* Fe$_{9}$Co$_{6}$As$_{2}$P$_{3}$ [Fm-3m, #225]: ML-r2SCAN meta-GGA atomic volume 11.4 Å^3/atom